# Approximate values from a learned model for materials that may not exist

| compound | space group | case | theory | remark | result |
|---|---|---|---|---|---|
| tetragonal YMg4Rh2 | P4_2/mnm | (100) surface plane | ML-RPBE | - | RPBE ΔE_ads(*H) -0.40 eV |
| monoclinic Mg3TcN4 | P2/c | - | ML-r²SCAN | - | bulk resistivity at room temperature 140 μΩ·cm |
| Fd-3m Si(111) on Pm-3m SrTiO3(100) | - | - | ML-r²SCAN+rVV10 with HSE06 band edges | - | valence band offset ΔEv (positive if lower in SrTiO3) 2.58 eV |
| amorphous Si0.39Ca0.36La0.19Al0.06O0.711N0.536 | - | - | ML-r²SCAN+rVV10 | a learned potential made the glass | Young's modulus 97 GPa |
| orthorhombic AcScO3 | Pnma | Va_O center | ML-HSE | further charges may be stable | trap level Et − Ev (0/-) 5.47 eV |
| Al0.25Ga0.75As/Hg0.3125Zn0.625Mg0.0625S on GaAs(001) | - | - | ML-HSE06 + SOC | this method failed a lab check | conduction band offset ΔEc (positive if lower in Al0.25Ga0.75As) -0.64 eV |
| amorphous (TiO2)0.497(Bi2O3)0.183(SiO2)0.178(ZrO2)0.142 | - | - | ML-r²SCAN+rVV10 | a learned potential made the glass | energy of formation -2.77 eV atom⁻¹ |
| cubic Li12MgAg7Sn2 | Pm-3n | neutral Va_Mg center, Mg-rich | ML-r²SCAN | - | E_form 1.24 eV |
| BaCa2Si3O9 | P-1 | F on O's site, in the growth that favours it most | ML-r²SCAN with HSE06 band edges | further charges may be stable | energy of defect formation with the Fermi level at the gap centre 0.36 eV |
| cubic ScWTc2 | Fm-3m | (331) surface plane | ML-r²SCAN | - | work function 3.98 eV |
| a-ZrO2 covered by cadmium | - | - | ML-r²SCAN | a learned potential made the glass | unrelaxed work of separation 0.42 J m-2 |
| TbZr3Ir2 | Pmc21 | neutral Tb vacancy, Tb-rich | ML-r²SCAN | - | E_form 3.04 eV |
| indium phosphide/HgxCd1−xS (x = 0.6875) heterojunction grown on GaAs(001) | - | - | ML-HSE06 + SOC | this method failed a lab check | valence band offset ΔEv (positive if lower in Hg0.6875Cd0.3125S) 0.33 eV |
| tetragonal Li8N2Te | I4_1md | vanadium substitutional on Li | ML-r²SCAN with HSE06 band edges | further charges may be stable | trap level Et − Ev (0/-) 3.17 eV |
| Tb5Co2Sb | I4/mcm | (001) surface | ML-r²SCAN | - | work function 3.72 eV |
| Ca2FeWO6 | Fm-3m | - | ML-r²SCAN+U and HSE06 | - | high-frequency relative permittivity 4.88 |
| iridium oxide (110)/monolayer hafnium diselenide contact | - | - | ML-r²SCAN+rVV10 | - | unrelaxed work of separation W_sep 0.39 J m-2 |
| cobalt(0001)/monolayer antimonene contact | - | - | ML-r²SCAN+rVV10 | - | unrelaxed work of separation W_sep 1.45 J m-2 |
| monoclinic Y3Ga4Ge2 | C2/m | - | ML-r²SCAN | - | bulk modulus B 84 GPa |
| Fe2Cr2O9 | C2/m | (010) surface, from the bulk band edges | ML-r²SCAN+U | - | ionization potential (IP) 7.91 eV |
| orthorhombic vanadium oxymonochloride (VOCl) | Pmmn | - | ML-r²SCAN+U+rVV10 and HSE06 | - | low-frequency dielectric constant 7.6 |
| palladium(111)/B-terminated aluminium diboride-structured magnesium diboride (0001) interface | - | - | ML-r²SCAN+rVV10 | this method failed a lab check | ideal work of separation 4.66 J m-2 |
| Si0.15625Ge0.84375/In0.1875Al0.625Ga0.1875P on Al0.5625Ga0.4375As(110) | - | - | ML-HSE06 + SOC | this method failed a lab check | valence band offset ΔEv (positive if lower in In0.1875Al0.625Ga0.1875P) 1.27 eV |
| cubic La4GaSe3 | Pm-3m | - | ML-r²SCAN | - | bulk resistivity at room temperature 32.0 μΩ·cm |